At the ML-HSE06 level, Mn₃Y₂Te₃O₁₈ (space group No. 150) shows an ε_s of 12.4. At the ML-r2SCAN level, Ca₂MgTe₃Pt₃O₁₈ (space group No. 43) shows an ε_s of 11.5.